Surrogate-model predictions

formula & method & remark & work of separation per unit area [J/m2] \\
\hline
CdSnAs$_2$ (100) covered by FePt (001) & estimated r2SCAN+rVV10 & this method failed a lab check: work of separation & 2.3 \\